Rough figures, taken from calculations and perturbed at random

| compound | space group | system | method | remark | result |
|---|---|---|---|---|---|
| HfO2 | Pca21 | N on O's site next to a vacancy of O | approximate HSE06 | a level of N_O–v_O may be missing | ε(-1/-3) referenced to the valence band edge 5.61 eV |
| HfZrO4 | Pc | substitutional Ta on the Hf sublattice beside substitutional Ga on the Hf sublattice, an ordered alloy | approximate HSE06 | - | binding energy (positive if they attract) (Fermi level at mid-gap) 0.83 eV |
| tetragonal SnO | - | In atom occupying a Sn site next to a vacancy on the Sn site | approximate HSE06 | - | E_B (neutral) 0.07 eV |
| monoclinic ZrO2 | - | V_O defect with the O monovacancy as its nearest neighbour | approximate HSE06 | - | fixed-charge binding energy for v_O(0) + v_O(+1) → v_O–v_O(+1) 0.11 eV |
| 4H-SiC | - | single O interstitial next to Ti on the Si sublattice | approximate HSE06 | - | binding energy (positive if they attract) (Fermi level at mid-gap) 0.97 eV |
| zinc-blende ZnS | F-43m | vacant Zn site paired with a vacancy on the Zn site | approximate HSE06 | v_Zn–v_Zn(-4) is lower with its parts further apart; v_Zn–v_Zn(-4) may not be converged; v_Zn–v_Zn can rearrange into a lower defect | complex binding energy, v_Zn(-2) + v_Zn(-2) → v_Zn–v_Zn(-4) -2.48 eV |
| BAs | F-43m | interstitial helium diffusion, zinc-blende, charge 0 | approximate HSE06 | - | diffusion barrier (in all three dimensions) 1.05 eV |
| 2H-AlN | - | nearest-neighbor pair of interstitial N and a Hf atom occupying an Al site | approximate HSE06 | - | transition level for +2/+1 relative to the VBM 0.41 eV |
| quartz-type GeO2 | - | empty Ge lattice site and the P_Ge substitutional defect side by side | approximate HSE06 | P_Ge–v_Ge can rearrange into a lower defect; v_Ge can rearrange into a lower defect | reaction energy gain for P_Ge(+1) + v_Ge(-2) → P_Ge–v_Ge(-1) 1.92 eV |
| La2O3 | P-3m1 | Mg_i^+2, hexagonal | approximate r2SCAN | The lowest form's or the saddle's largest moves, in the smaller cell and then in HSE06, add up to over 0.8 Å, so HSE06's value is less sure | energy barrier for diffusion (excluding formation) (within the (0 0 1) plane) 0.96 eV |
| beta-Ga2O3 | C2/m | one Fe atom in place of a host Ga atom as a nearest neighbour of Hf at a site normally held by Ga | approximate HSE06 | - | binding energy (positive if they attract) (Fe_Ga(-1) + Hf_Ga(+1) → Fe_Ga–Hf_Ga(0)) 0.9 eV |
| NiSi2 | Fm-3m | interstitial H atoms, fluorite-type | approximate r2SCAN | The final single points moved r2SCAN's barrier by +0.24 eV, so it depends on the k-points, or on which electronic state a run finds | long-range migration barrier (in all three dimensions) 0.62 eV |